Formula	Space group	System	Functional	Remark	Trap level E_t − E_v (0/-) [eV]
Na2YInSe4	P2/c	N at the Se position (NSe)	ML-r2SCAN+rVV10 with HSE06 band edges	further charges may be stable	0.44